Hf$_2$Sn$_4$Nb$_2$O$_{13}$ (#5), (101)-oriented surface, from the bulk band edges
functional: ML-HSE06
ionisation energy: 5.98 eV

AgZn2GaS4 (I-42m), (101) surface, from the bulk band edges
functional: ML-r²SCAN+rVV10
ionisation energy: 6.08 eV

chalcopyrite copper aluminium ditelluride, (102)-oriented surface, from the bulk band edges
functional: ML-HSE06
ionisation energy: 5.38 eV

phosphoryl nitride (#145), (0001)-oriented surface, from the bulk band edges
functional: ML-r2SCAN
ionisation energy: 9.47 eV